* Al2BaFeIn2 in Pmma: ML-r2SCAN E_form -0.23 eV/atom